ML-r2SCAN+rVV10 predicts that amorphous Si$_{0.54}$Zr$_{0.28}$Y$_{0.18}$O$_{0.764}$N$_{0.764}$ (remark: a learned potential made the glass) has a Young's modulus of 138 GPa. ML-DFT-r2SCAN gives amorphous Ti$_{54}$Ta$_{40}$B$_{6}$ (at.%) (remark: a learned potential made the glass; the modulus is about 15% above a fully relaxed glass's) a Young's modulus of 106 GPa.